| Crystal | Method | Remark | Unrelaxed interfacial separation energy per unit area [J/m²] |
|---|---|---|---|
| crystalline CoWC2 on amorphous HfO2 | ML-DFT-r2SCAN | a learned potential made the glass | 1.40 |
| interface between crystalline Ta$_3$Al and a-ZrO$_2$, with 4.5 interfacial O atoms per nm² | ML-DFT-r2SCAN | a learned potential made the glass | 3.37 |
| interface between crystalline NiW and a-Al$_2$O$_3$ | ML-DFT-r2SCAN | a learned potential made the glass | 2.51 |
| interface between crystalline Ti$_3$Pt and a-ZrO$_2$ | ML-DFT-r2SCAN | a learned potential made the glass | 4.55 |